Within ML-RPBE, a (11-21)-oriented surface of hexagonal LaFZn in P-62m, No. 189 is found to have a CO adsorption energy (RPBE) of -1.06 eV. Within ML-r2SCAN+rVV10, P-3m1 CaZn2P2(0001) on C2/m Zn2V2O7(110) (remark: this method failed a lab check) is found to have a work per unit area to separate the interface into two free surfaces of 0.67 J/m^2. Within ML-DFT (r2SCAN), the (010) surface of La7AsN5 in Cmcm is found to have a γ_surf of 0.77 J/m^2. orthorhombic BaBi2S4 (barium bismuth sulfide) in Cmcm, No. 63 was studied in ML-hybrid DFT (HSE06), where its predicted Eg equals 1.43 eV. In5Ga2AgSn3 in P-1 was studied in ML-DFT (r2SCAN), where its compression modulus equals 46.1 GPa. Within ML-r2SCAN with HSE06 band edges, Hf on Zn's site in Ca3Zn2SeS2O5 in R-3 (remark: further charges may be stable) is found to have an acceptor level (0/-1) above Ev of 2.66 eV. Sr2(SO4)2·H2O in P3121 was studied in ML-DFT (r2SCAN), where its E_f equals -2.13 eV atom⁻¹. amorphous SiO2/HfO2 with a mixed-oxide dipole layer (75% Nd, 25% Lu) was studied in ML-DFT (r2SCAN) (remark: a learned potential made the glass; this method failed a lab check; the HfO2 is largely crystalline), where its ΔVt equals -0.497 V. orthorhombic intermetallic Sc21Ti7Al18Ga6 in Amm2, No. 38 was studied in ML-DFT (r2SCAN), where its E_f equals -0.50 eV atom⁻¹. SrMg2NiF8 in Cmmm was studied in ML-r2SCAN+U, where its valence-band hole effective mass equals 19.7 m_e. Within ML-r2SCAN+rVV10 with HSE06 band edges, CuZn(110) on a thortveitite-type Sc2Si2O7(110) substrate is found to have a ΦBn of 1.94 eV. Within ML-DFT (r2SCAN), a (100)-oriented surface of monoclinic K2SnBr6 is found to have a γ_surf of 0.09 J/m^2. A (221)-oriented surface of cubic LaRuGe3 (lanthanum ruthenium germanide) in Pm-3n, No. 223 was studied in ML-DFT (r2SCAN), where its γ_surf equals 1.10 J/m^2. Within ML-HSE06 with spin–orbit coupling, MgS0.8125Te0.1875/GaAs on InP(001) (remark: this method failed a lab check) is found to have an electron barrier from MgS0.8125Te0.1875 into GaAs of -0.87 eV. A (01-11)-oriented surface of trigonal Cs2CuRuCl6 (cesium copper ruthenium chloride) in P-3m1, No. 164 was studied in ML-DFT (r2SCAN), where its vacuum work function equals 4.71 eV. Within ML-r2SCAN on a learned potential's paths, diffusion of interstitial Ca in hexagonal CaZnSi (calcium zinc silicide) in P6_3/mmc, No. 194 (path: the easiest) is found to have a migration barrier Em of 0.74 eV. Within ML-r2SCAN+rVV10 with HSE06 band edges, an In-for-Cd substitution (In_Cd) in orthorhombic Cd2ZnSe3 (cadmium zinc selenide) in Imm2, No. 44 (remark: further charges may be stable) is found to have a donor level (+1/0) above Ev of 1.70 eV. Within ML-r2SCAN+rVV10 with HSE06 band edges, PdAs2(111) on AgCl(110), lattice match 2 (remark: this method failed a lab check) is found to have a ΦBn of 1.04 eV. NdTe(100) on Pd3P2S8(0001) was studied in ML-r2SCAN+rVV10 with HSE06 band edges (remark: this method failed a lab check; 4f levels left out), where its ΦBn equals 0.57 eV. Hg0.6875Cd0.0625Mg0.25S0.6875Te0.3125/InAs0.375P0.625 on ZnTe(110) was studied in ML-HSE06 with spin–orbit coupling (remark: this method failed a lab check), where its hole barrier from Hg0.6875Cd0.0625Mg0.25S0.6875Te0.3125 into InAs0.375P0.625 equals -0.23 eV. the Hg0.375Zn0.625S0.625Se0.375/Al0.5625Ga0.4375As0.125Sb0.875 interface, pseudomorphic on GaSb(001) was studied in ML-HSE06 with spin–orbit coupling (remark: this method failed a lab check), where its hole barrier from Hg0.375Zn0.625S0.625Se0.375 into Al0.5625Ga0.4375As0.125Sb0.875 equals -0.85 eV. Within ML-DFT (r2SCAN), a (100)-oriented surface of tetragonal Zr3TlCo3Tc2Ni in P4/mmm, No. 123 is found to have a vacuum work function of 4.08 eV. Within ML-DFT (r2SCAN), Ni6ZrN2 in P2/m is found to have a compression modulus of 213 GPa. Within ML-HSE06 with spin–orbit coupling, Al0.9375Ga0.0625As0.25P0.75/Al0.4375Ga0.5625As0.3125P0.6875 on GaAs(001) (remark: this method failed a lab check) is found to have an electron barrier from Al0.9375Ga0.0625As0.25P0.75 into Al0.4375Ga0.5625As0.3125P0.6875 of 0.26 eV.